Neural-network predictions for known or invented materials (not simulated directly):

We ran ML-HSE06 + SOC on AlP/In0.5Ga0.5P on GaP(001) (remark: this method failed a lab check) and found that its CBO (second layer − the first layer) is 0.43 eV.
We ran ML-HSE06 + SOC on the SiGe (Ge content 96.875%)/Al0.6875Ga0.3125P0.8125Sb0.1875 heterojunction (substrate: Si0.75Ge0.25(110)) (remark: this method failed a lab check) and found that its CBO (second layer − the first layer) is -0.15 eV.
When the ZnSSe (Se content 37.5%)/Ge heterojunction (substrate: Al0.625Ga0.375P(001)) is calculated with ML-HSE06 + SOC (remark: this method failed a lab check), the CBO (second layer − the first layer) is -0.19 eV.
We ran ML-HSE06 + SOC on the Zn0.5625Cd0.4375Se0.375Te0.625/InGaSb (In content 6.25%) heterojunction (substrate: InAs(110)) (remark: this method failed a lab check) and found that its CBO (second layer − the first layer) is 0.09 eV.